Rough figures, taken from calculations and perturbed at random.

Modelling a rhombohedral LiTaO3(11-20)/cubic La2Hf2O7(110) stack with approximate r²SCAN+rVV10 with HSE06 band edges, one finds that the VBO (LiTaO3 relative to La2Hf2O7) is -0.23 eV.
Here the VBO (InGaAs2 relative to FeAs2) for a tetragonal InGaAs2(001) [zincblende (100)]/loellingite FeAs2(101) stack is given by approximate r²SCAN+rVV10 with HSE06 band edges as about 0.27 eV.
The value we adopt for the approximate r²SCAN+rVV10 with HSE06 band edges VBO (Sc2Si2O7 relative to PbS) of a monoclinic Sc2Si2O7(010)/cubic PbS(111) stack is -3.17 eV.
Property: VBO (HfSiO4 relative to GaP); system: I41/amd HfSiO4(101) on F-43m GaP(110); approximate r²SCAN+rVV10 with HSE06 band edges value: -2.09 eV.
Approximate r²SCAN+rVV10 with HSE06 band edges VBO (ZnSb2O6 relative to BeS) for a trirutile ZnSb2O6(101)/cubic BeS(110) stack: -1.7 eV.
The approximate r²SCAN+rVV10 with HSE06 band edges result for the VBO (Sr2TiO4 relative to Ba2CaWO6) of a tetragonal Sr2TiO4(001)/tetragonal Ba2CaWO6(110) stack is about 0.4 eV.
Result for a trigonal CdAs2O6(10-12)/tetragonal FeF2(001) stack, approximate r²SCAN+rVV10 with HSE06 band edges level, VBO (CdAs2O6 relative to FeF2): -2.72 eV.
If approximate r²SCAN+rVV10 with HSE06 band edges is used for a ferroelectric orthorhombic HfO2(110)/tetragonal AlGaAs2(100) [zincblende (110)] stack, the resulting VBO (HfO2 relative to AlGaAs2) is -3.87 eV.
For a half-Heusler NbFeSb(110)/monoclinic La2SiO5(010) stack, we find the approximate r²SCAN+rVV10 with HSE06 band edges VBO (NbFeSb relative to La2SiO5) to be 3.14 eV.
